Estimated by a model fitted to DFT

tetragonal WB(001)/cubic C(111) interface by estimated r²SCAN+rVV10 (remark: this method failed a lab check: work of separation) → work of separation per unit area 5.3 J/m2
P63/mmc Ti2GaC(0001) on I-42d CuBSe2(101) by estimated r²SCAN+rVV10 (remark: this method failed a lab check: work of separation) → work of separation per unit area 3 J/m2
cubic Cu(100)/trigonal BaMg2P2(0001) interface by estimated r²SCAN+rVV10 (remark: this method failed a lab check: work of separation) → work of separation per unit area 1.5 J/m2
hexagonal Ti(0001)/cubic Fe3Al(100) interface by estimated r²SCAN+rVV10 → work of separation per unit area 4.5 J/m2